Neither calculated nor measured, every value below is a machine-learned model's estimate of what the named method would find. Some random noise has been added.

At the ML-predicted r2SCAN+rVV10 level, the work of separation (relaxed separated slabs minus the joined interface, per unit area, with the impurity on its preferred side) for anti-CdI2-type Nb2C(01-12) coated with Au(001), with 12.2 sulfur atoms per square nanometre at the boundary (remark: this method has passed no lab check, and failed one on pairs that react) is 0.7 J/m2.
Using ML-predicted r2SCAN+rVV10, we find that the relaxed separation work (lower of the values for leaving the impurity on the film or on the substrate) for W(110)/ζ-Fe2N-type V2C(111) with sulfur impurities at 1.1e15 cm⁻² between film and substrate (remark: this method has passed no lab check, and failed one on pairs that react) is 2.46 J/m2.
The ML-predicted r2SCAN+rVV10 relaxed separation work (lower of the values for leaving the impurity on the film or on the substrate) for CuAu(101) in contact with Si-terminated X1 oxyorthosilicate-type La2SiO5(010) across an interface containing 0.80 ML of chlorine (remark: this method failed a lab check: a work of adhesion's change between two substrates) is 0.68 J/m2.
For a system consisting of bixbyite-type Sc2O3(110) coated with Rh(001), with fluorine at an areal density of 1.5 nm^-2 at the boundary (remark: this method failed a lab check: a work of adhesion's change between two substrates), the ML-predicted r2SCAN+rVV10 relaxed work of adhesion is about 1.64 J/m2.
